# Estimates from a network trained on simulations for known or invented materials (not first-principles results)

Q: What does ML-r2SCAN with HSE06 band edges give for Ta-site W in Sr4RhTaO8 (space group No. 65) (under the most favorable growth conditions for the defect) (remark: further charges may be stable)?
A: The defect formation enthalpy with the Fermi energy at midgap is 0.96 eV.

Task: estimate the ML-r2SCAN+rVV10 result for TaN(10-10) [P-6m2] deposited on BiOF(001) (remark: this method failed a lab check).
Answer: work of separation (WoS) 0.66 J/m^2

Q: What does ML-r2SCAN give for Ge2Sb2S7 (110) (space group No. 43)?
A: The surface energy γ is 0.18 J/m^2.

Task: estimate the ML-r2SCAN+rVV10 result for the (010) surface of Ag5Cl7 (space group P-1).
Answer: WF 6.35 eV

Q: What does ML-r2SCAN give for Al5AgSn3 (0001) (space group No. 193)?
A: The WF is 4.17 eV.

Task: estimate the ML-r2SCAN+rVV10 result for NaZn2BTe4 (space group I-4) (temperature: 300).
Answer: isotropic average of the lattice thermal conductivity tensor at room temperature without isotopic disorder (phonon Boltzmann equation, r2SCAN meta-GGA) 1.58 W/(m K)

Task: estimate the ML-r2SCAN result for a dilute Ga solute in C (space group I41/amd).
Answer: E_sol relative to the pure solute element 6.77 eV

Q: What does ML-r2SCAN+rVV10 give for the AuIn2(111)/single-layer antimonene contact?
A: The unrelaxed work of adhesion is 0.55 J/m^2.

Q: What does ML-r2SCAN give for Lu deposited on Si(110)?
A: The interface energy is -1.69 J/m^2.

Q: What does ML-r2SCAN+rVV10 give for Os(0001)/zircon-structured YVO4(100) (remark: this method failed a lab check)?
A: The interfacial cleavage energy is 1.01 J/m^2.

Q: What does ML-r2SCAN+rVV10 give for the Hf(10-10)/single-layer MoS2 contact?
A: The unrelaxed work of adhesion is 3.59 J/m^2.

Q: What does ML-r2SCAN give for Na4SeF2 (space group Cmmm)?
A: The bulk modulus K is 30.8 GPa.

Task: estimate the ML-r2SCAN with hybrid band edges result for Si with a Nb0.6Pr0.4O2.1 overlayer (remark: a learned potential made the glass; this method failed a lab check; 4f levels left out).
Answer: conduction-band offset (insulator minus the semiconductor) 0.76 eV

Task: estimate the ML-r2SCAN+rVV10 result for Sr2CuGeTe9 (space group No. 156).
Answer: predicted energy band gap 0.00 eV

Task: estimate the ML-r2SCAN with HSE06's shift result for a-Al0.4Si0.31B0.22La0.07O1.655 (remark: a learned potential made the glass; this method failed a lab check).
Answer: predicted Tauc optical gap 6.72 eV

Q: What does ML-HSE06 + SOC give for the junction between AlP and CdMgSe (6.25% Cd), strained to GaAs (001) (remark: this method failed a lab check)?
A: The conduction-band offset (second layer minus the first layer) is 0.49 eV.

Task: estimate the ML-r2SCAN with HSE06 band edges result for O-site Y in Sr5O6 (space group No. 36) (remark: further charges may be stable).
Answer: (0/+1) charge transition level above the VBM 2.99 eV

Q: What does ML-r2SCAN+rVV10 give for amorphous Si69Al14B13Ba4 oxide (remark: a learned potential made the glass)?
A: The volumetric mass density is 2.39 g/cm³.

Q: What does ML-r2SCAN give for largely disordered LaZr on amorphous HfO2 with 2 O/nm² between them (remark: a learned potential made the glass)?
A: The unrelaxed W_sep is 3.71 J/m^2.

Task: estimate the ML-r2SCAN result for LuZn11 (space group No. 221).
Answer: heat of formation -0.18 eV/atom

Q: What does ML-r2SCAN+rVV10 give for Cu(100) deposited on YB6(111) (remark: this method failed a lab check)?
A: The work of separation (WoS) is 2.35 J/m^2.

Task: estimate the ML-r2SCAN result for Ba5In6O14 (space group No. 1).
Answer: G-modulus 38.6 GPa

Task: estimate the ML-PBEsol result for Cs3CrS4 (010) (space group No. 8).
Answer: WF 3.23 eV

Task: estimate the ML-r2SCAN+rVV10 result for NpICl3 (101) (space group No. 11) (from the bulk band edges).
Answer: ionization potential (IP) 7.01 eV

Q: What does ML-r2SCAN give for LaRu2Al6 (space group No. 123)?
A: The heat of formation is -0.58 eV/atom.

Q: What does ML-r2SCAN+rVV10 give for HfZrAgSe4 (space group No. 13)?
A: The G-modulus is 22.2 GPa.

Q: What does ML-r2SCAN with HSE06 band edges give for Sc3In on O-terminated diamond(001) (remark: this method failed a lab check)?
A: The ΦBn is 3.26 eV.

Task: estimate the ML-r2SCAN result for Zn/Mo site exchange in wurtzite-derived Zn3MoN4 (charge: 0).
Answer: energy cost of swapping two nearby atoms 4.16 eV

Task: estimate the ML-r2SCAN+U result for K4MgNiSe3 (space group No. 122).
Answer: hole effective mass mh* 7.9 m_e

Q: What does ML-r2SCAN+rVV10 with HSE06 band edges give for the In(101)/single-layer ZrSe3 contact (remark: this method failed a lab check)?
A: The ΦBn is 0.36 eV.

Q: What does ML-r2SCAN give for Ca4Ce3O10 (space group No. 139)?
A: The hole effective mass mh* is 1.91 m_e.

Task: estimate the ML-r2SCAN+rVV10 result for SnF4(001) deposited on Si(100), fit 2 (remark: this method failed a lab check).
Answer: work of separation (WoS) 1.38 J/m^2